# A fitted model's guesses for possibly hypothetical materials (not simulated directly)

| Formula | Theory | Unrelaxed work of separation W_sep [J/m2] |
|---|---|---|
| monolayer MoSi2N4 on As(0001) | ML-r2SCAN+rVV10 | 0.26 |
| monolayer ZrNCl on RhTe2 | ML-r2SCAN+rVV10 | 0.22 |
| zinc(0001)–monolayer WSSe (S side down) interface | ML-r2SCAN+rVV10 | 0.45 |
| monolayer MoS2 on TiN(110) | ML-r2SCAN+rVV10 | 1.31 |
| tungsten disilicide (110)–monolayer platinum disulfide interface | ML-r2SCAN+rVV10 | 1.43 |
| monolayer Sb2Te3 on NbC(100) | ML-r2SCAN+rVV10 | 0.68 |
| monolayer PtSe2 on HfSiS | ML-r2SCAN+rVV10 | 0.30 |
| iridium(111)–monolayer zirconium disulfide interface | ML-r2SCAN+rVV10 | 1.67 |
| aluminum(110)–monolayer gallium(II) sulfide interface | ML-r2SCAN+rVV10 | 0.32 |
| niobium carbide (100)–monolayer zirconium triselenide interface | ML-r2SCAN+rVV10 | 1.17 |
| platinum ditelluride–monolayer hafnium diselenide interface | ML-r2SCAN+rVV10 | 0.26 |
| tantalum diselenide–monolayer zirconium trisulfide interface | ML-r2SCAN+rVV10 | 0.28 |